Machine-learning estimates, not calculations

At the ML-predicted HSE06 level, Te substituting for N directly beside one Be atom in place of a host Si atom in β-Si3N4 [P63/m] (remark: shallow levels aren't counted) shows a ε(+1/0) referenced to the valence band edge of 1.4 eV.

At the ML-predicted HSE06 level, F substituting for C as a nearest neighbour of Li on the C sublattice in 4H-SiC shows a fixed-charge binding energy for F_C(+3) + Li_C(0) → F_C–Li_C(+3) of 1.71 eV.

According to ML-predicted HSE06, nitrogen at the oxygen position adjacent to an interstitial vanadium atom in monoclinic hafnium(IV) oxide has a pairing energy for N_O•••• + vanadium_i••• -> (N_O-vanadium_i)••••••• (positive if bound) of -1.98 eV.

According to surrogate HSE06, the Cr_i defect with the W-on-In substitution as its nearest neighbour in bixbyite In2O3 has a fixed-charge binding energy (q = +5) of -1.87 eV.

At the surrogate HSE06 level, a vacant Se site immediately neighbouring substitutional K on the Zn site in zinc-blende ZnSe shows a fixed-charge binding energy (q = -1) of 1.11 eV.

At the ML-predicted HSE06 level, N on O's site next to Te on O's site in litharge-type SnO shows a binding energy, neutral complex from neutral partners of 0.4 eV.

At the ML-predicted HSE06 level, Be on Al's site next to a vacancy of Al in θ-Al2O3 (remark: shallow levels aren't counted) shows a thermodynamic charge transition level (-1/-2) from the valence band of 1.66 eV.

According to ML-estimated HSE06, the first-neighbour pair formed by the Ti_Ga substitutional defect and a single Si atom replacing As in zinc-blende GaAs (remark: shallow levels aren't counted) has a transition level above valence band (0/-1) of 1.15 eV.

According to ML-predicted HSE06, one Mn atom in an interstitial position with the Na interstitial as its nearest neighbour in tetragonal rutile SnO2 (remark: shallow levels aren't counted) has a transition level above valence band (+2/+1) of 2.34 eV.

According to ML-HSE06, the C_O-W_Ti pair in rutile TiO2 (remark: shallow levels aren't counted) has a +8/+6 level relative to the VBM of 1.8 eV.

According to ML-HSE06, K at an interstitial site and one In atom in place of a host Ga atom side by side in β-Ga2O3 has a binding energy evaluated at mid-gap of 0.06 eV.

At the estimated HSE06 level, a complex of Be substituting for Si and P at a Ge site in SiGe, ordered as zinc blende (the real alloy is random) shows a stabilization energy of the pair in Be_Si(-2) + P_Ge(+1) → Be_Si–P_Ge(-1) of 1 eV.

At the ML-estimated HSE06 level, vacancy-mediated Hf_Zr (V_Zr partner) [-4] in ZrO2 (tetragonal) shows a long-range migration barrier of 3.33 eV.

According to ML-predicted HSE06, tantalum replacing a gallium atom next to zinc in place of one gallium atom in In0.5Ga0.5As, with In and Ga in alternate (001) planes (the real alloy is mostly random) has a binding energy associated with Ta_Ga(+1) + Zn_Ga(-1) → Ta_Ga–Zn_Ga(0) of 0.32 eV.

According to surrogate HSE06, Si on the Ga sublattice paired with the Ga vacancy at nearest-neighbour distance in crystalline InGaZnO4, with Ga and Zn ordered in rows has a neutral-state association energy of 1.98 eV.

According to estimated HSE06, the B-on-Hf substitution and the La_Hf substitutional defect on neighbouring sites in HfZrO4 [Pc] (an ordered alloy) has a neutral binding energy of 1.6 eV.